About these data: all values are estimated by a machine-learned model of the named method and are neither calculated nor measured. Some random noise has been added.

The entry for a complex of a substitutional Sn dopant and a substitutional Sr dopant in α-germanium records the surrogate HSE06 complex binding energy (positive = bound) for neutral defects as 0.1 eV.
Evaluating the work of adhesion (energy per area to part the interface into relaxed surfaces, leaving the impurity where the energy is lower) for the Os (0001)/CaF2 (111) interface with 2.2 atoms/nm² of H (remark: this method failed a lab check: a work of adhesion's change between two substrates) with surrogate r2SCAN+rVV10 gives about 0.5 J/m^2.
At the surrogate HSE06 level, the pairing energy (positive means attraction) for neutral pair from neutral constituents for H on O's site next to interstitial Ti in theta-Al2O3 (C2/m) is 1.9 eV.
We consider interstitial Cu at the plane of contact between Hf0.9Si0.1O1.45N0.36 and SiGe (001) (remark: an idealized interface; a learned potential made the glass), for which the surrogate r²SCAN segregation energy (energy change on moving the dopant from inside the semiconductor to its most stable interface site) is about -0.8 eV.
The surrogate r2SCAN+rVV10 prediction for the work of separation of Rh (111)/baddeleyite-structured ZrO2 (-111) with B at 13.5 atoms per nm² between film and substrate (remark: this method failed a lab check: a work of adhesion's change between two substrates) is 1.8 J/m^2.
The surrogate HSE06 prediction for the binding energy (positive if they attract) (between neutral defects) of the oxygen–lithium complex (O_P–Liᵢ) in InP is 0.1 eV.
Turning to the Cu interstitial at an interface site in the RhGe/Ge (001) stack (remark: an idealized interface), the surrogate r²SCAN segregation energy (dopant energy at the best interface site minus that inside the semiconductor) amounts to about -1.9 eV.
Modelling substitutional Ti on the B site paired with substitutional Li on the B site in c-boron nitride with surrogate HSE06, one finds that the pairing energy for neutral pair from neutral constituents (isolated defects minus complex) is 4.3 eV.
The surrogate HSE06 value of the pairing energy for neutral pair from neutral constituents (positive = bound) for an As–S defect pair (As_Si–Sᵢ) in zinc blende Si₀.₅Ge₀.₅ (alloy with ordered site occupancy) is 0.57 eV.
System: a layer of Pt (111) on a substrate of RuO2 (100) with Cl at an areal density of 2.9 nm^-2 sandwiched between them (remark: not checked against measurements); functional: surrogate r²SCAN; interfacial work of separation: 0.4 J/m^2.
Estimated complex binding energy (neutral pair from neutral constituents, > 0 is attractive) for a complex of a Te substitutional and Pd in an interstitial position in diamond cubic Si (Fd-3m, #227) (surrogate HSE06): about 0.87 eV.
Property: segregation energy (minimum dopant energy over interface sites minus its energy within the semiconductor); system: substitutional Sn in the interfacial region of Li (bcc)/Ge (111) (remark: an idealized interface); surrogate r²SCAN value: about -0.5 eV.
